# Estimates from a network trained on simulations for materials that may not exist (not first-principles results)

ML-r²SCAN run on Mg8SnSb2 in C2/m finished: ρλ = 21.1 ×10⁻¹⁶ Ω m²
ML-r²SCAN run on LaCu4In2Sn in R-3m, No. 166 finished: interband ε2 averaged over 800–2500 nm = 33.6